Cu2In3Os4Zr6 (P42/mnm, No. 136) was studied in ML-r2SCAN meta-GGA, where its formation energy from the elements equals -0.41 eV/atom.
Within ML-r2SCAN meta-GGA, Cu11InY4 (Cmm2, No. 35) is found to have a formation energy from the elements of -0.23 eV/atom.